Approximate values from a learned model (not simulated directly)

With ML-r2SCAN+rVV10, we obtain for Tl2Te5 in P212121 an estimated direct band gap deformation potential ∂Eg,dir/∂ln V of 2.43 eV.
With ML-r2SCAN, we obtain for Mg5Zr3Ti2O15 (magnesium zirconium titanium oxide) in Cmm2 an estimated direct band gap deformation potential ∂Eg,dir/∂ln V of -0.95 eV.